Surrogate-model predictions

With estimated r2SCAN+rVV10, we obtain for a film of P4/mmm NbIr(101) on Fm-3m TbN(100) (remark: this method failed a lab check: work of separation) a work of separation W_sep of 2.71 J m-2.
Calculations on AgMg(110) on RuO2(110) (rutile structure) with estimated r2SCAN+rVV10 (remark: this method has passed no lab check, and failed one on pairs that react) yield a work of separation W_sep of 2.69 J m-2.
Calculations on Fm-3m Ir(111) on P-3m1 AgScSe2(0001) with estimated r2SCAN+rVV10 (remark: this method failed a lab check: work of separation) yield a work of separation W_sep of 1.53 J m-2.
With estimated r2SCAN+rVV10, we obtain for a film of P-4m2 Ga2AsP(112) [zincblende (110)] on F-43m SiGe(110) a work of separation W_sep of 2.5 J m-2.